Estimated by a model fitted to DFT

formula; method; remark; work of separation [J/m^2]
SrCO3(101) (Pnma)/SiO2(001) (P4_12_12); ML-predicted r2SCAN+rVV10; -; 1.54
Cu(110) (Fm-3m)/Sb2Te3(0001) (R-3m); ML-predicted r2SCAN+rVV10; this method failed a lab check: work of separation; 1.29
Mo2N(001) (I4_1/amd)/ZrTe(10-10) (P-6m2); ML-predicted r2SCAN+rVV10; -; 1.34
V3Ge(110) (Pm-3n)/YMg(111) (Pm-3m); ML-predicted r2SCAN+rVV10; -; 3.01
R-3m RbYS2(10-14) on Cmcm NaAlF4(010); ML-predicted r2SCAN+rVV10; -; 0.29
Ca(001)/ZrO2(001) (baddeleyite type); ML-predicted r2SCAN+rVV10; this method failed a lab check: a work of adhesion's change between two substrates; 1.67
Pnma CoB(001) on Pnma Ni2Ge(001); ML-predicted r2SCAN+rVV10; -; 4.43
KO(111) (Cmce)/MoS2(0001) (R3m); ML-predicted r2SCAN+rVV10; -; 0.34
NdCd(100) (Pm-3m)/C(100) (Fd-3m); ML-predicted r2SCAN+rVV10; this method failed a lab check: work of separation; 4.53
CoAl(110) (Pm-3m)/Sr(10-10) (P6_3/mmc); ML-predicted r2SCAN+rVV10; -; 2.04
Fd-3m Ge(100) on I-43m Li3NbO4(100); ML-predicted r2SCAN+rVV10; -; 0.49
BaSiO3(001) (P2_12_12_1)/BaWO4(101) (I4_1/a); ML-predicted r2SCAN+rVV10; -; 0.66